Estimated by a model fitted to DFT

polar orthorhombic HfO2, nearest-neighbor pair of interstitial Ni and substitutional W on the Hf sublattice by estimated HSE06 (remark: shallow levels aren't counted) → E_C − ε(-5/-6) 0.28 eV